Surrogate-model predictions

{"formula": "Fm-3m HoAs(100) on P63mc BeO(11-20)", "xc": "surrogate r2SCAN+rVV10", "remark": "this method failed a lab check: work of separation", "interface separation energy [J/m2]": 0.61}
{"formula": "tetragonal Hf3Si2(110)/orthorhombic Zr2Se(110)", "xc": "surrogate r2SCAN+rVV10", "interface separation energy [J/m2]": 3.78}